Approximate values from a learned model for materials that may not exist

With ML-r²SCAN, we obtain for a (0001)-oriented surface of CaBe(CO3)2 (space group R-3, #148) an estimated forbidden gap width at the crystal surface of 5.3 eV. With ML-r²SCAN, we obtain for a (010)-oriented surface of AgGaGe2O6 (space group C2/c, #15) an estimated forbidden gap width at the crystal surface of 1.2 eV. With ML-r²SCAN, we obtain for a (100)-oriented surface of Mg2Be2CdSe2O3 (space group Fdd2, #43) an estimated forbidden gap width at the crystal surface of 2.2 eV. With ML-r²SCAN, we obtain for a (013)-oriented surface of KAgS (space group Pnma, #62) an estimated forbidden gap width at the crystal surface of 2.2 eV. Calculations on a (11-20)-oriented surface of Ra3BaPtO6 (space group R-3c, #167) with ML-r²SCAN yield an estimated forbidden gap width at the crystal surface of 2.0 eV. With ML-r2SCAN+rVV10, we obtain for a (100)-oriented surface of BaSc2TeSe3 (space group Cmcm, #63) an estimated forbidden gap width at the crystal surface of 0.7 eV. Calculations on the (001) surface of SrTi2O5 (space group Pnma) with ML-r²SCAN yield an estimated forbidden gap width at the crystal surface of 3.0 eV. Calculations on the (130) surface of MgAlF5 (space group C2221) with ML-r²SCAN yield an estimated forbidden gap width at the crystal surface of 6.9 eV.